{"formula": "amorphous SiO2/HfO2 with an oxide layer of 50% Bi and 50% Sm, at 3.6×10¹⁴ cations/cm²", "xc": "ML-DFT (r2SCAN)", "remark": "a learned potential made the glass; this method failed a lab check; the HfO2 is largely crystalline", "threshold voltage shift ΔVth [V]": -0.634}
{"formula": "BeSb2", "sg": "P42/ncm", "case": "Be vacancy", "xc": "ML-hybrid DFT (HSE06)", "remark": "further charges may be stable", "E(0/−) - E_VBM [eV]": 0.14}
{"formula": "amorphous Si51Y19Mg18Ba12 oxynitride with 58% N", "xc": "ML-r2SCAN+rVV10", "remark": "a learned potential made the glass", "density ρ [g/cm3]": 3.87}
{"formula": "Sr4Rh3Zn", "sg": "Pmm2", "xc": "ML-r2SCAN+rVV10", "shear modulus [GPa]": 19.5}
{"formula": "junction between SiGe (Ge content 78.125%) and Si0.34375Ge0.625Sn0.03125 on a (001) Si0.5Ge0.5 substrate", "xc": "ML-HSE06 with spin–orbit coupling", "remark": "this method failed a lab check", "ΔEv (first layer relative to the second layer) [eV]": 0.05}
{"formula": "Ca2La3Ti3V2As3O20", "sg": "P-1", "xc": "ML-r2SCAN+U", "electron effective mass m* [m_e]": 4.3}
{"formula": "Sn(100)/1L α-In2Se3 (tetrahedral In down)", "xc": "ML-r2SCAN+rVV10 with HSE06 band edges", "remark": "this method failed a lab check", "Schottky barrier Φn [eV]": 0.28}
{"formula": "Ca2P3", "sg": "Fmmm", "xc": "ML-DFT (r2SCAN)", "formation energy from the elements [eV per atom]": -0.99}
{"formula": "TiSi2(001) [Cmcm]/Sb2S3(100) junction", "xc": "ML-r2SCAN+rVV10", "remark": "this method failed a lab check", "work per unit area to separate the interface into two free surfaces [J/m^2]": 0.87}
{"formula": "Mg3Zn2W5O20", "sg": "I4/mmm", "case": "temperature: 300", "xc": "ML-DFT (r2SCAN)", "lattice contribution to the thermal conductivity at 300 K (directional average, single isotope per element, r2SCAN + BTE) [W/(m K)]": 3.20}
{"formula": "amorphous Ta40Se46Te14", "xc": "ML-r2SCAN+rVV10", "remark": "a learned potential made the glass", "formation energy [eV per atom]": -0.63}
{"formula": "GaSb/Zn0.5Cd0.5Se on InP(001)", "xc": "ML-HSE06 with spin–orbit coupling", "remark": "this method failed a lab check", "ΔEv (first layer relative to the second layer) [eV]": 1.69}
{"formula": "junction between Sr0.5Ca0.5SnO3 and NaSbO3 on a (001) K0.5Na0.5NbO3 substrate", "xc": "an ML model of a dielectric-dependent hybrid with spin–orbit coupling", "remark": "this method failed a lab check", "ΔEc (second layer relative to the first layer) [eV]": -1.81}
{"formula": "AgBiF4", "sg": "I4_1/amd", "xc": "ML-DFT (r2SCAN)", "electron effective mass m* [m_e]": 1.21}
{"formula": "CaAl2/InAlP2(001) metal-semiconductor junction", "xc": "ML-DFT (r2SCAN)", "interface energy [J/m^2]": -0.25}
{"formula": "Pb2TeSe", "sg": "R-3m", "case": "neutral Se vacancy, Se-rich", "xc": "ML-DFT (r2SCAN)", "defect formation energy [eV]": 2.62}
{"formula": "Ca2Fe4Sn2Mo2N5", "sg": "C2/m", "xc": "ML-DFT (r2SCAN)", "bulk modulus B [GPa]": 104}
{"formula": "ZrSnRh6", "sg": "P4/mmm", "xc": "ML-DFT (r2SCAN)", "formation energy from the elements [eV per atom]": -0.54}
{"formula": "Bi3ScO7", "sg": "C222_1", "xc": "ML-DFT (PBEsol)", "estimated energy band gap [eV]": 0.00}
{"formula": "Cu2OF2", "sg": "Fddd", "xc": "ML-DFT (r2SCAN)", "remark": "without LO-TO splitting", "highest-frequency Γ mode without LO–TO splitting [cm-1]": 630}
{"formula": "amorphous Y0.9Ga0.1O1.5 on monolayer WS2", "xc": "ML-r2SCAN with hybrid band edges", "remark": "a learned potential made the glass; this method failed a lab check", "ΔEc (insulator relative to the semiconductor) [eV]": 2.96}
{"formula": "amorphous Si83Sr9Fe8 oxynitride with 28% N", "xc": "ML-r2SCAN+rVV10", "remark": "a learned potential made the glass", "elastic modulus (E) [GPa]": 102}
{"formula": "NaSbO3/La0.5Y0.5ScO3 on Ba0.5Pb0.5HfO3(001)", "xc": "an ML model of a dielectric-dependent hybrid with spin–orbit coupling", "remark": "this method failed a lab check", "ΔEc (second layer relative to the first layer) [eV]": 3.89}
{"formula": "Ti(10-10)/BaSe(100) junction", "xc": "ML-r2SCAN+rVV10", "remark": "this method failed a lab check", "work per unit area to separate the interface into two free surfaces [J/m^2]": 1.29}